Estimated by a model fitted to DFT

## monoclinic HfO₂ (P2₁/c, no. 14), Ti–Ag complex (Ti_Hf–Ag_Hf)
ML-HSE06 hybrid DFT results
remark: shallow levels aren't counted
transition level ε(+/0) measured from the VBM: 0.48 eV